Estimated by a model fitted to DFT

We ran ML-predicted r²SCAN+rVV10 on CrB-structured YSi(010) with an Os(0001) overlayer (remark: this method has passed no lab check, and failed one on pairs that react) and found that its work of separation is 3 J/m².
When P63/mmc Hf3Al3C5(0001) on I-4 Ti3Ge(101) is calculated with ML-predicted r²SCAN+rVV10, the work of separation is 2.8 J/m².